Estimates, from a fitted model

Each compound, then its ML-estimated atomic volume Ω [Å³ per atom]
NaScBP2HO9 11.11
MnSb2H8O2S2N4 12.34
Co2PdGa 12.75
monoclinic Mo3H9I3Br4O4 [#14] 19.05
monoclinic Ca2GaGeN [#11] 20.3
LuAg2BiMo2O10 14.15
ZrTe2I2 35.3
Cu10H13I 9.80
monoclinic In2P2MoO10 [#14] 13.11
Cs5AlH6C2F4 19.57
In3Ni7 13.37
Fe2H3C2O3F5 [Imma] 11.95
Na4PtRuO6 11.23
CeV2Si2C 14.96
LuZnO3 12.34
Cu5S4Cl2O12 14.04
LiHoV4O12 12.98
NdMn3Fe4O12 10.40
Zr2PNaTe3 27.8
Er3AlS6 22.0
LiAl0.09Co0.91O2 8.17
LaCuGa2 20.1
YCo2BiO6 11.41
NiSe3N3O2 18.24